According to ML-DFT-r2SCAN, the (101) surface of Ga5Ge3 [No. 63] has a surface energy of 0.5 J/m².

At the ML-DFT-r2SCAN level, a neutral Sb-site vacancy in CHf5Sb3 [No. 193] (Sb-rich) shows a formation energy of 2.3 eV.

According to ML-r2SCAN+rVV10 with HSE06 band edges, Ni(001)/TiO2-terminated cubic perovskite-structured BaTiO3(001) has an electron barrier of 0.1 eV.

At the ML model of a learned potential level, Al–Ta–Mg–Si–O glass (20.2 at.% Al, 11.3 at.% Ta, 1.8 at.% Mg, 2.1 at.% Si and 64.6 at.% O) shows a density of 4.8 g/cm³.

According to ML-r2SCAN+rVV10 with HSE06 band edges, rhombohedral AgInO2(01-12) on a rhombohedral MoS2(0001) substrate has a valence offset (film less substrate) of -0.3 eV.

At the ML-DFT-r2SCAN level, amorphous SiO2/HfO2 with a mixed-oxide dipole layer (75% Ce, 25% Mo) (remark: a learned potential made the glass; this method failed a lab check; the HfO2 is largely crystalline) shows a threshold shift of -0.47 V.

According to ML-r2SCAN+rVV10, the MAX-phase Ti2AlN(0001)/hexagonal AlN(0001)A interface, lattice match 2 (remark: this method failed a lab check) has a work of separation of 4.8 J/m².

At the ML-r2SCAN+rVV10 level, the rhombohedral RbSmO2(10-14)/trigonal Pd3P2S8(0001) interface (remark: this method failed a lab check) shows a work of separation of 0.2 J/m².

According to ML-DFT-r2SCAN, the (001) surface of Cs2Hf4Ta2N9 [C2/m] has a work function of 1.9 eV.

According to ML-DFT-r2SCAN, a neutral K-site vacancy in Cs3K [No. 194] (K-rich) has a formation energy of 0.7 eV.

According to ML-DFT-r2SCAN, H4Hf2O4Ta [No. 11] has a predicted band gap of 0.0 eV.

According to ML-r2SCAN+rVV10, Re(0001)/tugarinovite-structured WO2(100) (remark: this method failed a lab check) has a work of separation of 2.4 J/m².

At the ML-r2SCAN+rVV10 level, BiSrSe glass (atomic ratio Bi:Sr:Se = 25:13:62) (remark: a learned potential made the glass) shows a Young's modulus of 25 GPa.

According to ML-DFT-r2SCAN, Al2CuMo4O16 [No. 2] has a hole mass of 24 m_e.

According to ML-DFT-r2SCAN, Ca2Pd7FeGe3 [I-4m2] has a shear modulus of 37 GPa.

According to ML-DFT-r2SCAN, CaGe12Pt4 [No. 204] has a resistivity at 300 K of 94 μΩ cm.